# A fitted model's guesses for materials that may not exist (not first-principles results)

We ran ML-r2SCAN+rVV10 on CoSc2VN4 (P-1, triclinic) and found that its plasma frequency is 1.31 eV. When MnAu3 (Pmmn, orthorhombic) is calculated with ML-r²SCAN, the plasma frequency is 5.89 eV. We ran ML-r²SCAN on Ni12ZnSn3 (P4/mmm, tetragonal) and found that its plasma frequency is 2.29 eV. We ran ML-r²SCAN on Ta2Co2Zr (P4/mbm, tetragonal) and found that its plasma frequency is 2.83 eV. When Sm2Mn2Fe15 (R-3m) is calculated with ML-r²SCAN, the plasma frequency is 2.94 eV. When CuGa5 (P4/mmm, tetragonal) is calculated with ML-r2SCAN, from the Fermi surface, the mean plasma frequency is 9.65 eV. When TaNbGe8Au2 (P4/nmm, tetragonal) is calculated with ML-r²SCAN, the plasma frequency is 3.02 eV. We ran ML-r2SCAN, from the Fermi surface on TaSi (P213) and found that its mean plasma frequency is 4.48 eV. When Sc5Zr2B13 (Pm, monoclinic) is calculated with ML-r²SCAN, the plasma frequency is 3.64 eV. We ran ML-r2SCAN+rVV10 on Hg2PoS (F-43m, cubic) and found that its plasma frequency is 0.53 eV. When SrCa3Ga16Mo4 (C2/c, monoclinic) is calculated with ML-r²SCAN, the plasma frequency is 2.30 eV. We ran ML-r²SCAN on Mg2In8Sn (P4/mmm) and found that its plasma frequency is 7.09 eV. When MnCuAu4 (C2/m, monoclinic) is calculated with ML-r²SCAN, the plasma frequency is 5.94 eV. When Pd2AuZn4 (Cmmm, orthorhombic) is calculated with ML-r2SCAN, from the Fermi surface, the mean plasma frequency is 6.42 eV. When Y3PtGa3 (C2/m) is calculated with ML-r²SCAN, the plasma frequency is 2.56 eV. When Mg3HfPt2In3 (Cm) is calculated with ML-r²SCAN, the plasma frequency is 4.06 eV. When TlGe4C8 (C2/m, monoclinic) is calculated with ML-r2SCAN+rVV10, from the Fermi surface, the mean plasma frequency is 3.23 eV. When Nb6Cr3SbAs2Se9 (Pm) is calculated with ML-r²SCAN, the plasma frequency is 1.44 eV. When La6RhPtNi (P-31c, trigonal) is calculated with ML-r²SCAN, the plasma frequency is 2.42 eV. We ran ML-r²SCAN on ZrSbBi (Fddd, orthorhombic) and found that its plasma frequency is 3.06 eV. We ran ML-r²SCAN on Ge4Y3S8 (C2/m) and found that its plasma frequency is 2.02 eV. We ran ML-r²SCAN on WFe14Al (P4/mmm) and found that its plasma frequency is 3.37 eV. When Y5Ru2Bi (I4/mcm, tetragonal) is calculated with ML-r2SCAN+rVV10, the plasma frequency is 2.23 eV. When Ti2VIr (P42/mmc, tetragonal) is calculated with ML-r²SCAN, the plasma frequency is 3.25 eV.